rhombohedral Ta₃V₃Sb₂ in No. 155, Ta_Sb + Sb_Ta antisite pair, charge: 0 / ML-DFT (r2SCAN) / formation energy of a close antisite pair 1.5 eV
rhombohedral ZnInAsSe in No. 160, (11-26) surface plane / ML-r²SCAN+rVV10 / surface energy 0.7 J/m2